compound; space group; case; functional; result
Sc6RuSi3; P21/m; -; ML-r²SCAN; heat of formation -0.68 eV atom⁻¹
BaU2Ta2MnO12; P63mc; Ta/Mn site exchange, charge: 0; ML-r2SCAN+U; formation energy of a pair of neighbouring anti-site defects 0.90 eV